Properties predicted by machine learning for known or invented materials (not first-principles results):

With ML-r²SCAN+U and HSE06, we obtain for HfCr2Ca3O9 in P4mm, no. 99 an electronic part of the polarisability (α_el) of 24.4 Å³ per formula unit.
Calculations on Cr2FeMnO6 in P21/c with ML-HSE yield an electronic part of the polarisability (α_el) of 15.1 Å³ per formula unit.
Calculations on ZnTi2YSb2O9 in P1, no. 1 with ML-HSE yield an electronic part of the polarisability (α_el) of 28.6 Å³ per formula unit.
Calculations on Zn5Te4S in P3m1, no. 156 with ML-r²SCAN and r²SCAN+rVV10 yield an electronic part of the polarisability (α_el) of 41.4 Å³ per formula unit.
With ML-HSE, we obtain for Zn3Cu3P4O16 in P21/c, no. 14 an electronic part of the polarisability (α_el) of 28.2 Å³ per formula unit.
Calculations on BaMgCa2B2O6F2 in P-3, no. 147 with ML-HSE yield an electronic part of the polarisability (α_el) of 14.4 Å³ per formula unit.
With ML-HSE, we obtain for TiN2O7 in Pa-3, no. 205 an electronic part of the polarisability (α_el) of 12.3 Å³ per formula unit.
With ML-HSE, we obtain for LiB2C2H11 in P21/c, no. 14 an electronic part of the polarisability (α_el) of 9.6 Å³ per formula unit.
With ML-HSE, we obtain for BaAu2SnSeS3 in P1 an electronic part of the polarisability (α_el) of 31.9 Å³ per formula unit.
Calculations on Cu3K3Se4O2 in Cm, no. 8 with ML-r²SCAN yield an electronic part of the polarisability (α_el) of 38.9 Å³ per formula unit.
Calculations on WMg3O6 in R-3, no. 148 with ML-HSE yield an electronic part of the polarisability (α_el) of 12.1 Å³ per formula unit.
With ML-HSE, we obtain for ScYSe3 in P-1, no. 2 an electronic part of the polarisability (α_el) of 20.6 Å³ per formula unit.
Calculations on TiAl4Sc4SrO15 in Cmmm, no. 65 with ML-r²SCAN yield an electronic part of the polarisability (α_el) of 31.6 Å³ per formula unit.
With ML-HSE, we obtain for Mo2Zn3O9 in P21/m, no. 11 an electronic part of the polarisability (α_el) of 20.2 Å³ per formula unit.
With ML-HSE, we obtain for WZr16Pb15O48 in P1, no. 1 an electronic part of the polarisability (α_el) of 63.5 Å³ per formula unit.
With ML-HSE, we obtain for SSn2O6 in C2/c, no. 15 an electronic part of the polarisability (α_el) of 14.1 Å³ per formula unit.
Calculations on La2ZrS5 in Pnma with ML-r²SCAN yield an electronic part of the polarisability (α_el) of 29.9 Å³ per formula unit.
Calculations on HgCu2MnRb4F12 in Pmn21, no. 31 with ML-HSE yield an electronic part of the polarisability (α_el) of 25.5 Å³ per formula unit.
Calculations on LuSr3P3 in Cmce, no. 64 with ML-r²SCAN and r²SCAN+rVV10 yield an electronic part of the polarisability (α_el) of 33.0 Å³ per formula unit.
Calculations on Ba2CuS6H6 in P21/c, no. 14 with ML-HSE yield an electronic part of the polarisability (α_el) of 35.0 Å³ per formula unit.
Calculations on YSe2 in C2/m with ML-r²SCAN and r²SCAN+rVV10 yield an electronic part of the polarisability (α_el) of 13.6 Å³ per formula unit.
Calculations on indium fluoride (InF3) in R-3c, no. 167 with ML-r²SCAN yield an electronic part of the polarisability (α_el) of 4.16 Å³ per formula unit.
With ML-HSE, we obtain for RuErSr2O6 in Fm-3m, no. 225 an electronic part of the polarisability (α_el) of 18.2 Å³ per formula unit.
Calculations on In4Bi2O9 in Pbam, no. 55 with ML-PBEsol+U yield an electronic part of the polarisability (α_el) of 32.1 Å³ per formula unit.